# Neural-network predictions for known or invented materials

Calculations on monoclinic RbTeNa [P2₁/c] with ML-r²SCAN+rVV10 (remark: without LO-TO splitting) yield a highest-frequency Γ mode without LO–TO splitting of 178 cm⁻¹. Calculations on a dilute Pt solute in Mo [I4/mmm] with ML-r2SCAN meta-GGA yield a ΔH_sol (elemental solute reference) of 0.1 eV. With ML-r²SCAN+rVV10, we obtain for the (110) facet of monoclinic Nb₂TiS₆ [C2/m] a surface energy of 0.3 J/m². With ML-HSE06 hybrid DFT, we obtain for B on S's site in Pb3B2S6 [P2/c] (remark: further charges may be stable) an E(0/+1) - E_VBM of 1.4 eV. With ML-HSE06 + spin-orbit coupling, we obtain for a GaSb/GaAsSb (50% Sb) heterostructure, coherently strained to (001)-oriented AlAs₀.₇₅P₀.₂₅ (remark: this method failed a lab check) an Ev(GaSb) - Ev(GaAs₀.₅Sb₀.₅) of 0.5 eV. Calculations on the (011̄5) facet of rhombohedral Sr₅B₃O₉Cl [R3̄m] (from the bulk band edges) with ML-HSE06 hybrid DFT yield a VBM depth below vacuum of 5.5 eV. With ML-r²SCAN+rVV10 with HSE06 band edges, we obtain for Zn(0001) on Sn-ended SrSnO3(010) (orthorhombic perovskite structure) an n-type SBH of 0.7 eV. With ML-HSE06 hybrid DFT, we obtain for non-crystalline Si₀.₄₉Ti₀.₃₁Ta₀.₁₂Al₀.₀₈O₂.₀₂ (remark: a learned potential made the glass) a predicted band gap including tail states of 4.5 eV.